FeZn₃ [#221], Fe and Zn on each other's sites, charge: 0 by ML-DFT-r2SCAN → energy to exchange two nearby atoms 0.5 eV